Machine-learning estimates, not calculations

When Fe_Sn–Snᵢ in rutile SnO₂ (P4₂/mnm) is calculated with estimated HSE06, the pair binding energy for Fe_Sn⁰ + Snᵢ⁺² -> (Fe_Sn-Snᵢ)⁺² (energy released on pairing) is 1.05 eV.
We ran ML-HSE06 on B_Si–O_Si in quartz (SiO₂) (P3₂21) and found that its pair binding energy for B_Si⁰ + O_Si⁺¹ -> (B_Si-O_Si)⁺¹ (energy released on pairing) is 1.92 eV.
When a complex of a substitutional arsenic impurity and interstitial vanadium in Si is calculated with ML-estimated HSE06, the pair binding energy for As_Si⁺¹ + vanadiumᵢ⁰ + e⁻ -> (As_Si-vanadiumᵢ)⁰ (energy released on pairing) is 0.49 eV.
When B_Mo–V_Mo in molybdenite (MoS₂) (P6₃/mmc) is calculated with ML-predicted HSE06, the pair binding energy for B_Mo⁻¹ + V_Mo⁰ -> (B_Mo-V_Mo)⁻¹ (energy released on pairing) is 1.44 eV.
We ran ML-estimated HSE06 on Ca_Zn–Cuᵢ in ZnTe and found that its pair binding energy for Ca_Zn⁰ + Cuᵢ⁻¹ -> (Ca_Zn-Cuᵢ)⁻¹ (energy released on pairing) is 0.2 eV.
We ran ML-predicted HSE06 on Al on In's site next to B on Ga's site in InGaZnO4 (P2/m) (an ordered alloy) and found that its pair binding energy for neutral defects (energy released on pairing) is -0.01 eV.
When a complex of a substitutional magnesium impurity at the silicon site and interstitial vanadium in 4H-SiC is calculated with ML-estimated HSE06, the pair binding energy for Mg_Si⁰ + vanadiumᵢ⁺² -> (Mg_Si-vanadiumᵢ)⁺² (energy released on pairing) is 2.47 eV.
We ran estimated HSE06 on P on Ge's site next to S on O's site in alpha-quartz GeO2 (P3121) and found that its pair binding energy for P_Ge⁺¹ + S_O⁺² -> (P_Ge-S_O)⁺³ (energy released on pairing) is -1.42 eV.